MgNi3Mn2O8 (space group Imm2); ML-r²SCAN+U; electron band mass: 1.20 mₑ
LiSrAlF6 (space group P21/c); ML-DFT (r2SCAN); electron band mass: 0.58 mₑ
Ca9Zn(AsO4)6(O2) (space group P1); ML-r²SCAN+rVV10; electron band mass: 0.60 mₑ
PtTiSF6 (space group C2221); ML-r²SCAN+U; electron band mass: 4.1 mₑ
Ba4SrSn11O16 (space group Pm); ML-DFT (r2SCAN); electron band mass: 0.91 mₑ
BaNd2Te4 (space group Pnma); ML-r²SCAN+rVV10; electron band mass: 0.44 mₑ
LiH2AsO4 (space group Pna2_1); ML-DFT (r2SCAN); electron band mass: 0.59 mₑ
Sn(InF2)F3 (space group C2/c); ML-r²SCAN+rVV10; electron band mass: 0.79 mₑ
NaSnF3 (space group Pnma); ML-DFT (r2SCAN); electron band mass: 0.99 mₑ
Rb3Y3HfSe8 (space group R-3m); ML-r²SCAN+rVV10; electron band mass: 0.61 mₑ
Cs2Cr2O(AsO4)2 (space group Pnma); ML-r²SCAN+U; electron band mass: 3.2 mₑ
CsNbH2Cl8 (space group P-1); ML-r²SCAN+rVV10; electron band mass: 5.7 mₑ